Rough figures, taken from calculations and perturbed at random

approximate hybrid DFT (HSE06) gives a pair made of nitrogen substituting for oxygen and an oxygen vacancy in monoclinic HfO₂ a binding energy E_b (isolated defects minus complex) for N_O (q = -1) + V_O (q = -1) → (N_O–V_O) (q = -2) of 0.14 eV.
approximate hybrid DFT (HSE06) gives a pair made of boron substituting for silicon and an interstitial fluorine atom in 4H-SiC (remark: B_Si–F_i can rearrange into a lower defect) a binding energy E_b (isolated defects minus complex) for B_Si (q = -1) + Fᵢ (q = +1) → (B_Si–Fᵢ) (q = 0) of 2.15 eV.